Predictions of a model fitted to DFT for materials that may not exist (not calculations):

With an ML model of a dielectric-dependent hybrid + SOC, we obtain for β-Al0.75In0.5Ga0.75O3/β-Al1.5In0.25Ga0.25O3 on β-AlIn0.25Ga0.75O3(010) (remark: this method failed a lab check) a conduction band offset ΔE$_{c}$ (positive if lower in the first layer) of 1.07 eV.

Calculations on amorphous In83Ag17 oxide with ML-r2SCAN+rVV10 (remark: a learned potential made the glass) yield an elastic modulus (E) of 98 GPa.

Calculations on K and C on each other's sites in K7CN2 [C2/m] (charge: 0) with ML-DFT (r2SCAN) yield a formation energy of a pair of neighbouring anti-site defects of 2.83 eV.

With ML-DFT (PBEsol), we obtain for BaHg$_{3}$Bi$_{2}$ [P6/mmm, no. 191] a predicted band gap of 0.00 eV.